compound  symmetry  theory  reflectance (650 nm) [%]
ZnAu3  Pm-3m  ML-r²SCAN  80.7
AcCu4Zn  Cmmm  ML-r²SCAN  75.0
Ca2ScTaTi9N5  C2  ML-r²SCAN  50.1
CaLaAl2Ni4  P-1  ML-r²SCAN  57.2
Cs4AgBi2Br12  R-3m  ML-r2SCAN+rVV10  8.9
MgMn3Zn3Ag3Au22  Amm2  ML-r²SCAN  77.0
La2Rh4ScNb3  P-4m2  ML-r²SCAN  54.2
CaCoPtGa2  I-4m2  ML-r²SCAN  60.6
Mo3Os4Pd9Ru8  I4/mmm  ML-r²SCAN  74.5
Sr2Zn4Cd4PdAu  P-1  ML-r²SCAN  74.5
Ti4RuOs3  P4/mmm  ML-r²SCAN  57.3
Sc8Ru2Si  Imm2  ML-r²SCAN  51.0
MgMnCo2  P4/mmm  ML-r²SCAN  52.2
BaSr2Al5  P63/mmc  ML-r²SCAN  53.2
PtGa2  Pnnm  ML-r²SCAN  63.2
TaPd2Al  P4/mmm  ML-r²SCAN  61.2
Zr3Pt  P4/mmm  ML-r²SCAN  65.9
RbLa3Ba4  Pm-3m  ML-r2SCAN+rVV10  62.6
KTaNbC6  I222  ML-r²SCAN  35.5
GeNiAl3  Pnma  ML-r²SCAN  59.2
Ca2Ti30Cd10CuSb5  Pmc21  ML-r²SCAN  55.5
Ta4ZrN4  I4/m  ML-r²SCAN  61.0
Pt8Cu3Ag5  R-3m  ML-r2SCAN+rVV10  66.6
Hf8Ge3As3PdAu  Amm2  ML-r²SCAN  49.0